These notes report only estimates from a machine-learned model of what the named methods would give, not calculations or measurements. Some random noise has been added.

The segregation energy (best interface site versus semiconductor bulk, negative values favour pile-up) for the Al_Si substitutional defect at the interface of W (bcc) on Si(100) (remark: an idealized interface), according to surrogate r2SCAN, is about -1.5 eV.
For the segregation energy (negative when the best interface site is more stable than a site inside the semiconductor) of indium on the Ge sublattice sitting between the TiGe2 (C54) film and the Ge(111) surface (remark: an idealized interface), surrogate r2SCAN yields about -0.6 eV.
If you need the interfacial dopant segregation energy for the scandium interstitial in the interfacial region of Rh2Ge/Si(100) (remark: an idealized interface), surrogate r2SCAN gives about -3.2 eV.
Note that the surrogate r2SCAN segregation energy (dopant energy at the best interface site minus that inside the semiconductor) for molybdenum at an interstitial site where RuO2 meets Si(100) (remark: an idealized interface) is -0.9 eV.
Our surrogate r2SCAN estimate of the best-site segregation energy (interface minus semiconductor interior) for the manganese interstitial at the interface of Ge(100) with an overlayer of Pt (remark: an idealized interface) is -1.4 eV.
For the minimum segregation energy (interface minus semiconductor interior, at the most favourable site) of an extra zinc atom between lattice sites at the interface that Ge(111) forms with Sc (remark: an idealized interface), surrogate r2SCAN yields about -3.6 eV.
Applied to a single carbon interstitial at the boundary between Si(110) and a film of Zn (remark: an idealized interface), surrogate r2SCAN gives the segregation energy (negative when the best interface site is more stable than a site inside the semiconductor) as about -1.7 eV.
The surrogate r2SCAN functional places the energy of segregation (dopant at the optimal interface site minus dopant in the semiconductor) for the Zn_i defect in the interfacial region of NbN/Si(100) (remark: an idealized interface) at -1.5 eV.
Next is selenium substituting for Si located at the SiGe(110)/W boundary (remark: an idealized interface), where surrogate r2SCAN puts the segregation energy (negative when the best interface site is more stable than a site inside the semiconductor) at -1.9 eV.
Modelling interstitial ruthenium at the buried interface of Hf2Ga-covered SiGe(100) (remark: an idealized interface) with surrogate r2SCAN, one finds that the dopant segregation energy (positive if the dopant prefers the semiconductor interior to every interface site) is about -2.7 eV.
For reference, the surrogate r2SCAN interface segregation energy for the HfGe2/Si(100) heterointerface hosting one titanium atom in an interstitial position (remark: an idealized interface) is -1.3 eV.
For a system consisting of substitutional arsenic on the Si site at the junction of a-Al0.6Hf0.4O1.7 and SiGe(100) (remark: an idealized interface; a learned potential made the glass), the surrogate r2SCAN interface segregation energy (referenced to the dopant inside the semiconductor, negative if the best interface site attracts it) is about -0.4 eV.
At the surrogate r2SCAN level, the dopant segregation energy (best interface site relative to the semiconductor interior, negative if the interface is preferred) for cobalt at an interstitial site located at the SiGe(100)/LuSi boundary (remark: an idealized interface) is -1.3 eV.
For the bulk-to-interface transfer energy (dopant energy at the best interface site minus that in the semiconductor) for substitutional tellurium on the Ge site at the interface that Ge(100) forms with YPd3 (remark: an idealized interface), the surrogate r2SCAN value is about -1.8 eV.
Surrogate r2SCAN predicts the segregation energy (negative when the best interface site is more stable than a site inside the semiconductor) for an interstitial palladium atom at the interface between Nb2Se3 (relaxed from COD 2107255) and Si(110) (remark: an idealized interface) to be -1.72 eV.
